Estimates, from a fitted model

For each compound: ML-estimated optical dielectric constant; ML-estimated modulus of compression [gigapascals]; ML-estimated thermal conductivity [W/(m K)]; ML-estimated shear modulus G [GPa]; ML-estimated static dielectric constant ε_s
Ca3N6Na4Si2: 4.06, 86, 4.1, 51, 14.9
C2N0.5Tl1.5Se3: 6.2, 16.9, 0.67, 6.8, 15.7
Fe2S3: 12.2, 62, 5.1, 37.9, 16.9
TmB3O6: 3.10, 156, 6.2, 80, 8.7
CaC2(ON)2: 3.18, 59, 4.4, 30.7, 7.2
I3N: 7.1, 8.4, 1.1, 5.3, 6.6
Ge0.99Si0.01S: 11.1, 37.1, 1.9, 22.3, 19.7
LaBiO3: 5.3, 74, 1.4, 34.3, 36.0
Ti3N4 (space group P63/m): 12.6, 235, 7.5, 134, 66
RbCuHgSnS4: 6.0, 37.9, 0.66, 16.7, 12.6
Cd2Si: 17.5, 63, 7.4, 33.3, 22.8
LaP0.047N0.893: 10.3, 113, 3.2, 57, 89
Au0.64In0.104Al0.026Ga0.23N: 10.3, 125, 5.9, 42.8, 13.9
Bi(CoO2)3: 7.2, 145, 3.2, 64, 18.1
Hf3Sb4Pt3: 24.6, 140, 2.4, 57, 38.7
V4SiSe8: 12.0, 72, 1.4, 32.7, 13.4
Mn2Ta2Zn2O9: 4.19, 153, 2.6, 58, 15.0
ZrV4S8: 14.4, 82, 2.1, 44.4, 21.3
Rb0.5K2.5AgO2: 3.24, 32.7, 1.0, 12.8, 9.3
Te3B2: 8.6, 23.2, 6.7, 15.1, 9.7
Sn2Sb2Te4Se: 37.3, 36.6, 0.48, 18.0, 133
Cu4I6O (space group P63mc): 7.2, 24.3, 0.75, 9.5, 8.0
As3Ru: 19.7, 134, 10, 86, 23.7
La3C3N4: 5.6, 90, 4.0, 36.0, 16.3